O8 Rb3 Se2 Tl1 (P-3m1) by ML-r²SCAN => effective mass of electrons 0.64 m_0
F4 Mg1 Mn1 (C2/c) by ML-r²SCAN+U => E_form -3.38 eV per atom
a-Ge29Ta13Te58 by ML-r²SCAN+D3 (remark: a learned potential made the glass) => ΔEf -0.12 eV per atom
amorphous Sc0.7In0.3O1.5/gallium nitride stack by ML-r²SCAN with hybrid band edges (remark: a learned potential made the glass; this method failed a lab check) => conduction band step from the semiconductor to the insulator 0.35 eV